Approximate values: calculated results with some random noise added.

The approximate HSE06 number for the binding energy Eb for neutral pair from neutral constituents (positive = bound) of B on C's site next to interstitial F in 4H-SiC (P63mc) is about 3.40 eV.
Our approximate r²SCAN estimate of the binding energy of the solute-vacancy pair (positive when bound) for Si migration by the vacancy mechanism in Ru (P63/mmc, hcp, on Ru's site, paired with a vacancy of Ru) is 0.29 eV.
For Fm-3m TaN(100) on Pm-3m SrTiO3(100) (remark: this method failed a lab check: a barrier's change between two metals on one substrate), the approximate r²SCAN+rVV10 with HSE06 band edges ΦBn is about -0.36 eV.
In approximate r²SCAN, the dopant energy at the interface relative to that in bulk Al0.5Ga0.5As associated with scandium substituted for aluminum or gallium at the interface between Al0.5Ga0.5As and the GaAs(001) substrate (incorporated dose: 0.78x10^14 at/cm2) is about 0.05 eV.
Method: approximate r²SCAN; property: binding energy Eb for (O_C–P_C) (q = +1) from O_C (q = 0) + P_C (q = +1) (positive = bound); structure: O on C's site next to P on C's site in C (Fd-3m); value: about 0.88 eV.
[approximate HSE06 + spin-orbit coupling (Ansatz)] The shift in the Schottky barrier for electrons for Sb_Si at the a-Ti0.50(Si,Ge)0.50/Si0.5Ge0.5 interface (layer 1, site 5, neighbors: 4 Ti + 2 Si, wide sample 4) is about -0.06 eV.
Applied to a complex of Ca on the Al site and Mg on the Al site in 2H-AlN, approximate HSE06 gives the binding energy Eb for neutral pair from neutral constituents (positive = bound) as about 0.4 eV.
For a Pbca PdSe2 (001)/Fm-3m Xe (110) heterostructure, the approximate r²SCAN+rVV10 with HSE06 band edges conduction-band edge of PdSe2 above that of Xe is about -3.95 eV.
In the approximate r²SCAN+rVV10 description of Pm-3m ErMg(100) on Pmc21 ScAlN2(010) [wurtzite (10-10)] (remark: this method failed a lab check: work of separation), the W_sep is 1.6 J m-2.
We report the approximate HSE06 binding energy Eb for EF at the CBM (positive = bound) for a complex of Al on the Ga site and Mg on the Zn site in InGaZnO4 (P2/m, atomically ordered alloy) as 0.14 eV.
For the In0.125Al0.1875Ga0.6875As0.1875Sb0.8125/GaSb interface (substrate: GaSb(001)), we find the approximate HSE06 + spin-orbit coupling valence-band edge of In0.125Al0.1875Ga0.6875As0.1875Sb0.8125 above that of GaSb to be about -0.07 eV.
Estimated shift in the Schottky barrier for electrons for substitutional B on Si site 3 (3 Co and 2 Si neighbors) in layer 1 of the a-Co0.50Si0.50/Si interface (sample 4) (approximate HSE06 (VASP, unrelaxed, k points: 2)): about 0.3 eV.
For diffusion of Ge-site P via Ge vacancies in Ge (Fd-3m, diamond-cubic, q=-2, unpaired electrons: 1) (remark: At the lowest form or the saddle a carrier is only weakly bound, and spreads over much of the supercell), approximate r²SCAN gives the 3D migration barrier as about 0.3 eV.
Turning to a vacancy of In next to interstitial H in InGaZnO4 (P2/m, an ordered alloy) (remark: v_In–H_i(+2) can rearrange into a lower defect; the host may rearrange around v_In–H_i(+2); the host may rearrange around v_In–H_i(+1)), the approximate HSE06 E(+/2+) - E_VBM amounts to 0.5 eV.
The approximate r²SCAN prediction for the E(−/0) - E_VBM of a complex of C on the N site and Mg on the B site in BN (F-43m) is 1.28 eV.
When Tl_Ge or Tl_Si at the Si0.5Ge0.5/Si(111) interface (incorporated dose: 0.65x10^14 at/cm2) (remark: the alloy is an ordered stand-in) is treated with approximate r²SCAN, the dopant energy at the interface relative to that in bulk Si0.5Ge0.5 is 0.1 eV.
